Estimated by a model fitted to DFT

With surrogate HSE06 hybrid DFT, we obtain for the Mg-Re pair (Mg_Hf–Re_Hf) in monoclinic HfO2 [P2_1/c, #14] an association energy for neutral pair from neutral constituents (> 0 is attractive) of 4.77 eV.
Calculations on the C-Nb pair (C_As–Nb_B) in cubic BAs [F-43m, #216] with ML-predicted HSE06 hybrid DFT yield an association energy for (C_As-Nb_B) (q = +1) from C_As (q = -1) + Nb_B (q = +2) (> 0 is attractive) of 1.63 eV.
With ML-predicted HSE06 hybrid DFT, we obtain for the Ag-W pair (Ag_In–W_In) in bixbyite In2O3 (remark: shallow levels aren't counted) a (+3/+2) charge transition level above the VBM of 0.11 eV.
Calculations on C_i migration in β-Si3N4 [P6_3/m, #176] (doubly negative) with surrogate r2SCAN meta-GGA yield a migration barrier of 1.02 eV.
With ML-estimated HSE06 hybrid DFT, we obtain for Li on Ga's site next to Se on O's site in β-Ga2O3 [C2/m] an association energy for neutral pair from neutral constituents (> 0 is attractive) of 2.68 eV.
Calculations on the Ga-Co pair (Ga_Zr–Co_i) in monoclinic ZrO2 [P2_1/c, #14] with estimated HSE06 hybrid DFT yield an association energy for (Ga_Zr-Co_i) (q = +2) from Ga_Zr (q = -1) + Co_i (q = +3) (> 0 is attractive) of 1.53 eV.
Calculations on Re on Zr's site next to Y on Zr's site in HfZrO4 [Pc] (an ordered alloy) with ML-HSE06 hybrid DFT yield an association energy for neutral pair from neutral constituents (> 0 is attractive) of 3.26 eV.
Calculations on the Sc-Ta pair (Sc_W–Ta_W) in 2H-WSe2 with ML-estimated HSE06 hybrid DFT (remark: shallow levels aren't counted) yield a (−2/−3) charge transition level above the VBM of 1.06 eV.
With ML-predicted HSE06 hybrid DFT, we obtain for the Ca-Cd pair (Ca_Si–Cd_Si) in alpha-quartz SiO2 [P3_221, #154] an association energy for (Ca_Si-Cd_Si) (q = -1) from Ca_Si (q = 0) + Cd_Si (q = -1) (> 0 is attractive) of 2.06 eV.
With ML-predicted HSE06 hybrid DFT, we obtain for the Ga-Na pair (Ga_O–Na_Al) in rhombohedral AlLaO3 (remark: shallow levels aren't counted) a (+3/+1) charge transition level above the VBM of 2.52 eV.
With ML-predicted HSE06 hybrid DFT, we obtain for the Cu-vacancy pair (Cu_C–V_Si) in 4H-SiC an association energy for (Cu_C-V_Si) (q = -2) from Cu_C (q = -1) + V_Si (q = -1) (> 0 is attractive) of 3.36 eV.
With ML-estimated HSE06 hybrid DFT, we obtain for C on B's site next to Ca on B's site in h-BN [P63/mmc] an association energy for (C_B-Ca_B) (q = -2) from C_B (q = -1) + Ca_B (q = -1) (> 0 is attractive) of 0.61 eV.
With ML-r2SCAN meta-GGA, we obtain for As migration by the interstitial mechanism in Al2O3 [C2/m] (θ-phase, charge +5) a migration barrier of 2.09 eV.
Calculations on the Ba-Zr pair (Ba_In–Zr_Ga) in CuAu-type GaInAs2 (an ordered alloy) with ML-HSE06 hybrid DFT yield an association energy for Fermi level in the middle of the gap (> 0 is attractive) of 0.25 eV.
Calculations on the C-O pair (C_O–O_i) in hexagonal La2O3 [P-3m1, #164] with ML-predicted HSE06 hybrid DFT (remark: shallow levels aren't counted) yield a (+4/+2) charge transition level above the VBM of 2.69 eV.
Calculations on a vacancy of Al next to interstitial Na in wurtzite AlN [P63mc] with ML-predicted HSE06 hybrid DFT yield an association energy for Fermi level in the middle of the gap (> 0 is attractive) of 3.65 eV.
With ML-predicted HSE06 hybrid DFT, we obtain for the S-Be pair (S_N–Be_i) in α-GaN an association energy for (S_N-Be_i) (q = +3) from S_N (q = +1) + Be_i (q = +2) (> 0 is attractive) of -1.13 eV.
With surrogate HSE06 hybrid DFT, we obtain for the Se-Zn pair (Se_O–Zn_O) in B4 ZnO (remark: shallow levels aren't counted) a (+1/0) charge transition level above the VBM of 2 eV.
Calculations on the Be-vacancy pair (Be_Ge–V_Si) in zinc-blende SiGe [F-43m, #216] (an ordered alloy) with ML-predicted HSE06 hybrid DFT (remark: shallow levels aren't counted) yield a (−2/−3) charge transition level below the CBM of 0.04 eV.
Calculations on Mn on Mg's site next to S on O's site in MgO [Fm-3m] with ML-HSE06 hybrid DFT yield an association energy for (Mn_Mg-S_O) (q = 0) from Mn_Mg (q = 0) + S_O (q = 0) (> 0 is attractive) of 0.44 eV.
With ML-estimated HSE06 hybrid DFT, we obtain for Mg on Zn's site next to interstitial vanadium (V, which isn't a vacancy) in InGaZnO4 [P2/m] (an ordered alloy) (remark: shallow levels aren't counted) a (+1/0) charge transition level above the VBM of 2.87 eV.
With ML-predicted HSE06 hybrid DFT, we obtain for interstitial H next to interstitial Mn in CaF2 [Fm-3m] (remark: shallow levels aren't counted) a (+1/0) charge transition level above the VBM of 5.62 eV.
Calculations on V_Si-mediated W_Si diffusion in diamond-cubic Si [Fd-3m, #227] (singly positive) with estimated r2SCAN meta-GGA yield a migration barrier of 2.04 eV.
With ML-HSE06 hybrid DFT, we obtain for Ge on Ga's site next to Sc on Ga's site in zinc-blende GaAs [F-43m] an association energy for (Ge_Ga-Sc_Ga) (q = +1) from Ge_Ga (q = +1) + Sc_Ga (q = 0) (> 0 is attractive) of 0.01 eV.
With ML-estimated HSE06 hybrid DFT, we obtain for the B-Sn pair (B_Si–Sn_Hf) in zircon-type HfSiO4 (remark: shallow levels aren't counted) a donor ionization energy (+1/0) of 6.59 eV.
With ML-estimated HSE06 hybrid DFT, we obtain for Al on Si's site next to B on Si's site in ZrSiO4 [I41/amd] an association energy for neutral pair from neutral constituents (> 0 is attractive) of 1.07 eV.
Calculations on the Na-Nb pair (Na_Ge–Nb_Ge) in rutile GeO2 with ML-estimated HSE06 hybrid DFT (remark: shallow levels aren't counted) yield a (+2/+1) charge transition level above the VBM of 0.13 eV.
Calculations on the Ge-vacancy pair (Ge_Al–V_Al) in zinc-blende AlAs [F-43m, #216] with ML-predicted HSE06 hybrid DFT (remark: shallow levels aren't counted) yield a (+1/0) charge transition level above the VBM of 0.34 eV.